Estimated by a model fitted to DFT

{"compound": "Pt₃Te₄(0001) [R3̄m] grown on ThIr₅(0001) [P6/mmm]", "method": "surrogate r2SCAN+rVV10", "ideal work of separation [J m⁻²]": 2.31}
{"compound": "B₆P(0001) [R3̄m] grown on SrCO₃(001) [Pnma]", "method": "surrogate r2SCAN+rVV10", "ideal work of separation [J m⁻²]": 0.8}
{"compound": "TbNiSb(110) [F4̄3m] grown on Cs₂GeF₆(110) [Fm3̄m]", "method": "surrogate r2SCAN+rVV10", "ideal work of separation [J m⁻²]": 0.83}
{"compound": "Cmce CoGe2(110) on Pm-3m RbGeI3(110)", "method": "surrogate r2SCAN+rVV10", "remark": "this method failed a lab check: work of separation", "ideal work of separation [J m⁻²]": 0.73}
{"compound": "GaN(112̄0) [P6₃mc] grown on FeS₂(100) [Pa3̄]", "method": "surrogate r2SCAN+rVV10", "ideal work of separation [J m⁻²]": 2.29}
{"compound": "R-3 NiTiO3(10-11) on P-31m CdAs2O6(10-10)", "method": "surrogate r2SCAN+rVV10", "ideal work of separation [J m⁻²]": 1.65}
{"compound": "MgAl₂O₄(100) [Fd3̄m] grown on Pb₂ZrTiO₆(110) [I4mm] [perovskite (100)]", "method": "surrogate r2SCAN+rVV10", "ideal work of separation [J m⁻²]": 2.1}
{"compound": "NbTe₂(201̄) [C2/m] grown on Zr₃AlN(021) [Cmcm]", "method": "surrogate r2SCAN+rVV10", "ideal work of separation [J m⁻²]": 1.77}
{"compound": "NiAl(110)/W₂C(111) interface", "method": "surrogate r2SCAN+rVV10", "remark": "this method has passed no lab check, and failed one on pairs that react", "ideal work of separation [J m⁻²]": 3.09}
{"compound": "TiO(201̄) [C2/m] grown on NdTe(100) [Fm3̄m]", "method": "surrogate r2SCAN+rVV10", "ideal work of separation [J m⁻²]": 1.39}
{"compound": "AlSb(110) [F4̄3m] grown on Bi₂In₄S₉(001) [P2₁/m]", "method": "surrogate r2SCAN+rVV10", "ideal work of separation [J m⁻²]": 0.76}
{"compound": "GaN(0001)A [P6₃mc] grown on ZrO₂(111) [Fm3̄m]", "method": "surrogate r2SCAN+rVV10", "ideal work of separation [J m⁻²]": 2.51}
{"compound": "I4/mcm CuAl2(211) on P-421c Pd4Se(001)", "method": "surrogate r2SCAN+rVV10", "ideal work of separation [J m⁻²]": 4.22}
{"compound": "W(110) [Im3̄m] grown on PbTe(110) [Fm3̄m]", "method": "surrogate r2SCAN+rVV10", "remark": "this method failed a lab check: work of separation", "ideal work of separation [J m⁻²]": 1.92}
{"compound": "V₂GaC(0001) [P6₃/mmc] grown on ScPt(110) [Pm3̄m]", "method": "surrogate r2SCAN+rVV10", "ideal work of separation [J m⁻²]": 3.59}
{"compound": "CoPt(001) [P4/mmm] grown on YSi₂(101̄1) [P6/mmm]", "method": "surrogate r2SCAN+rVV10", "ideal work of separation [J m⁻²]": 3.9}